Estimates for ideal, clean interfaces

- YSi(001) on YRh2(100): estimated r2SCAN+rVV10 W_sep 2.97 J/m2
- LiTl(100) on HfSiS(001): estimated r2SCAN+rVV10 W_sep 1.08 J/m2
- P-62m TaN(10-11) on I4/mmm Mn2Au(110): estimated r2SCAN+rVV10 W_sep 2.59 J/m2
- Fm-3m TiN(100) on Fd-3m LiGa(111): estimated r2SCAN+rVV10 W_sep 1.16 J/m2
- Fm-3m ZrC(100) on P63/mmc La(0001): estimated r2SCAN+rVV10 W_sep 2.22 J/m2
- Mo3Te4(10-11) on SiO2(001) (I-42d): estimated r2SCAN+rVV10 (remark: this method failed a lab check: work of separation) W_sep 0.83 J/m2
- I4/mmm TiGa3(112) on Pm-3n Nb3Te(110): estimated r2SCAN+rVV10 W_sep 4.26 J/m2
- YCu5(10-10) on Co2FeAl(111): estimated r2SCAN+rVV10 W_sep 3.49 J/m2
- Ag(100) on ZnWO4(110): estimated r2SCAN+rVV10 (remark: this method failed a lab check: work of separation) W_sep 0.83 J/m2
- Sr(0001) on Sm2O2S(0001): estimated r2SCAN+rVV10 (remark: this method failed a lab check: work of separation) W_sep 1.17 J/m2
- ZrC(100) on InBi(001): estimated r2SCAN+rVV10 W_sep 0.87 J/m2
- Al(111) on Ta5Si3(110): estimated r2SCAN+rVV10 W_sep 3.62 J/m2
- Ni3Sn4(100) on Ac(111): estimated r2SCAN+rVV10 W_sep 2.69 J/m2
- MgO(100) on SiS2(110): estimated r2SCAN+rVV10 W_sep 0.21 J/m2
- LaTe(100) on cubic SrZrO3(100): estimated r2SCAN+rVV10 (remark: this method failed a lab check: work of separation) W_sep 0.95 J/m2
- CuAu(101) on BaGeO3(001): estimated r2SCAN+rVV10 (remark: this method failed a lab check: work of separation) W_sep 0.88 J/m2